Properties predicted by machine learning for materials that may not exist (not first-principles results).

crystal  space group  theory  predicted band gap [eV]
HfGeNbN4  C222_1  ML-DFT-HSE06  0.00